In place of calculations or measurements, all entries below give a machine-learned model's estimate of what the named method would yield. Some random noise has been added.

We report the ML-predicted HSE06 neutral-state binding energy for substitutional Nb on the B site paired with As occupying one N site at nearest-neighbour distance in BN (P63/mmc) as 1.1 eV.
Question: For monolayer WS2 containing the Na adatom and substitutional Ti on the W site as nearest neighbours (remark: all defects neutral), what is the binding energy in ML-predicted HSE06? Answer: 2.1 eV.
For substitutional Si on the S site with Ru at a site normally held by W as its nearest neighbour in bulk 2H-WS2, the ML-predicted HSE06 binding energy (separated minus paired, all defects neutral) is 1.30 eV.
This section concerns the Sc adatom and one C atom adsorbed on the sheet on neighbouring sites in monolayer WSe2, whose pairing energy (isolated neutral defects minus neutral pair, positive if bound) in ML-predicted HSE06 is 3.3 eV.
Note on the W-on-Hf substitution immediately neighbouring one H atom in an interstitial position in HfZrO4 (remark: all defects neutral): defect-pair binding energy with ML-predicted HSE06 is 3.3 eV.
The ML-predicted HSE06 result for the complex binding energy (sum of the two neutral formation energies minus that of the neutral pair) of one Au atom in an interstitial position and As occupying one O site on neighbouring sites in Al2O3 (R-3c) is about 1.7 eV.
Modelling cubic BN with Bi occupying one N site sitting right next to As occupying one B site with ML-predicted HSE06, one finds that the neutral-pair binding energy (positive when the pair is more stable than its separate neutral parts) is -1.6 eV.
